Calculated results with some random noise added

F at an interstitial site next to an interstitial F atom in wurtzite GaN in P63mc was studied in approximate HSE06 (remark: the host may rearrange around F_i–F_i(0); F_i can rearrange into a lower defect), where its neutral binding energy equals 2.28 eV.
The N_C-V_Si complex in 4H-SiC in P63mc was studied in approximate HSE06 (remark: N_C–v_Si can rearrange into a lower defect; v_Si can rearrange into a lower defect), where its energy released by the reaction N_C(+1) + v_Si(-2) → N_C–v_Si(-1) equals 2.5 eV.
A complex of As on the Si sublattice and one P atom in place of a host Si atom at nearest-neighbour separation in alpha-quartz SiO2 in P3221 was studied in approximate HSE06 (remark: the host may rearrange around As_Si–P_Si(-2)), where its binding energy (positive if they attract) (As_Si(-1) + P_Si(-1) → As_Si–P_Si(-2)) equals 0.01 eV.
Within approximate HSE06, Ta on Hf's site next to interstitial H in m-HfO2 is found to have a binding energy (positive if they attract) (Ta_Hf(+1) + H_i(+1) → Ta_Hf–H_i(+2)) of -0.38 eV.
A nearest-neighbor pair of a Zn_Ga substitution and Ti substituting for Ga in beta-Ga2O3 was studied in approximate HSE06, where its defect-pair binding energy for Ti_Ga(+1) + Zn_Ga(-1) → Ti_Ga–Zn_Ga(0) equals 0.83 eV.
Within approximate HSE06, the Ga_Al-N_i complex in wurtzite AlN in P63mc is found to have a binding energy (positive if they attract) (Ga_Al(0) + N_i(-1) → Ga_Al–N_i(-1)) of -0.07 eV.